Estimates from a network trained on simulations for materials that may not exist:

crystal & method & remark & E$_{c}$ − E$_{F}$ at the interface [eV] \\
\hline
P6$_{3}$/mmc Nd(0001)/P3$_{1}$21 GaPO$_{4}$(10-12) Schottky contact, lattice match 3 & ML-r²SCAN+rVV10 with HSE06 band edges & this method failed a lab check; 4f levels left out & 1.31 \\
P-3m1 PtTe2(0001) on Fm-3m NaF(100) & ML-r²SCAN+rVV10 with HSE06 band edges & this method failed a lab check & 4.73 \\
P6/mmm YGa$_{2}$(10-11)/Pnma Sr$_{2}$Sn(100) Schottky contact & ML-r²SCAN+rVV10 with HSE06 band edges & this method failed a lab check & 0.28 \\
Cmcm VB(010)/P-3m1 SrZn$_{2}$As$_{2}$(0001) Schottky contact & ML-r²SCAN+rVV10 with HSE06 band edges & this method failed a lab check & 0.37 \\